Machine-learning estimates, not calculations

P-3m1 Ta2C(0001) on P63/mmc MoTe2(0001); estimated r2SCAN+rVV10 (remark: this method failed a lab check: work of separation); work of separation: 1.74 J/m²
Pnma Co2Si(001) on Pm-3m MgPd(100); estimated r2SCAN+rVV10; work of separation: 3.13 J/m²
WTe2(001)/NdZn(110); estimated r2SCAN+rVV10; work of separation: 1.19 J/m²
BeAl2O4(100)/TiO2(101) [P4_2/mnm]; estimated r2SCAN+rVV10; work of separation: 2.05 J/m²
Ccce AuSn4(110) on P4/mcc TaTe4(100); estimated r2SCAN+rVV10; work of separation: 0.58 J/m²
Na2HgO2(001)/BeSe(100); estimated r2SCAN+rVV10; work of separation: 1.1 J/m²
Mo2N(001)/Na2PtO2(010); estimated r2SCAN+rVV10 (remark: this method failed a lab check: work of separation); work of separation: 2.09 J/m²
CrB4(100)/Sr2B2O5(100); estimated r2SCAN+rVV10 (remark: this method failed a lab check: work of separation); work of separation: 1.68 J/m²